Machine-learning estimates, not calculations

baddeleyite-type HfO2, nearest-neighbour pair of the N_O substitutional defect and the Sn_Hf substitutional defect by ML-predicted HSE06 (remark: shallow levels aren't counted) => transition level for -1/-3 relative to the VBM 4.99 eV
4H-SiC (P63mc), Sc on Si's site next to Sn on C's site by ML-estimated HSE06 => binding energy (positive if they attract) (Sc_Si(0) + Sn_C(+2) + 2 h⁺ → Sc_Si–Sn_C(+4)) 1.53 eV
wurtzite GaN, Ti on the Ga sublattice and a single Cl atom replacing N on neighbouring sites by ML-estimated HSE06 (remark: shallow levels aren't counted) => thermodynamic charge transition level (+3/+2) from the valence band 1.48 eV
monoclinic ZrO2 (P21/c), Al on Zr's site next to Zn on Zr's site by surrogate HSE06 => binding energy for Al_Zr(+1) + Zn_Zr(+1) → Al_Zr–Zn_Zr(+2) 1.01 eV
silicon, Cu atom at an interstitial site beside Mg on the Si site by surrogate HSE06 (remark: shallow levels aren't counted) => 0/-1 level relative to the VBM 0.42 eV
Al2O3 (C2/m), Cu_Al-V_Al pair carrying total charge -4, θ-phase by ML-HSE06 => diffusion barrier 2.3 eV